Surrogate-model predictions

Calculations on hexagonal Ru(101̄1) grown on orthorhombic CoGe₂(201) with ML-estimated r2SCAN+rVV10 yield an interfacial work of separation of 4 J/m2. With ML-estimated r2SCAN+rVV10, we obtain for I-4 Ni3P(110) on P4/mmm TiAlN2(110) [rock salt (100)] an interfacial work of separation of 2.3 J/m2. Calculations on Cmce CoGe2(110) on Cmcm ScGe(010) with ML-estimated r2SCAN+rVV10 yield an interfacial work of separation of 2.46 J/m2. Calculations on tetragonal Pt₂Si(112) grown on MAX-phase Zr₂InN(0001) with ML-estimated r2SCAN+rVV10 yield an interfacial work of separation of 4.5 J/m2. Calculations on monoclinic TaSe₃(001) grown on monoclinic TaSb₂(001) with ML-estimated r2SCAN+rVV10 yield an interfacial work of separation of 1.91 J/m2. With ML-estimated r2SCAN+rVV10, we obtain for Fm-3m Au(111) on Pm-3m ScF3(110) (remark: this method failed a lab check: work of separation) an interfacial work of separation of 0.29 J/m2. Calculations on tetragonal MoO₂(100) grown on cubic BeS(110) with ML-estimated r2SCAN+rVV10 (remark: this method failed a lab check: work of separation) yield an interfacial work of separation of 1.87 J/m2. Calculations on P63/mmc CuS(0001) on R-3m AgScO2(0001) with ML-estimated r2SCAN+rVV10 (remark: this method failed a lab check: work of separation) yield an interfacial work of separation of 1.32 J/m2. Calculations on cubic AuZn(100) grown on rhombohedral Ga₃PO₇(112̄0) with ML-estimated r2SCAN+rVV10 (remark: this method failed a lab check: work of separation) yield an interfacial work of separation of 2.4 J/m2. Calculations on cubic RuAl(110) grown on hexagonal MgB₂(0001) with ML-estimated r2SCAN+rVV10 yield an interfacial work of separation of 5.11 J/m2. With ML-estimated r2SCAN+rVV10, we obtain for Cmc21 Bi2GeO5(100) on F-43m ZnS(111)B an interfacial work of separation of 0.88 J/m2. Calculations on L12 NbRh₃(111) grown on cubic LaH₂(111) with ML-estimated r2SCAN+rVV10 yield an interfacial work of separation of 2.77 J/m2. With ML-estimated r2SCAN+rVV10, we obtain for cubic TbNiSb(110) grown on rhombohedral Ba₂PCl(101̄4) an interfacial work of separation of 1.04 J/m2. With ML-estimated r2SCAN+rVV10, we obtain for orthorhombic V₆Si₅(010) grown on cubic HfC(100) an interfacial work of separation of 2.95 J/m2. Calculations on face-centered cubic Au(100) grown on cubic LuRh₂(100) with ML-estimated r2SCAN+rVV10 yield an interfacial work of separation of 3.65 J/m2. Calculations on Pbcn FeAl3Si2(001) on R32 Ni3Se2(10-11) with ML-estimated r2SCAN+rVV10 yield an interfacial work of separation of 2.5 J/m2.